Estimates for ideal, clean interfaces

compound	method	remark	work of separation (WoS) [J m⁻²]
antifluorite Ir2P(111)/cubic ZnS(111)A	surrogate r2SCAN+rVV10	this method failed a lab check: work of separation	1.59
Fm-3m Pd(111) on R-3m Y2C(0001)	surrogate r2SCAN+rVV10	-	4.35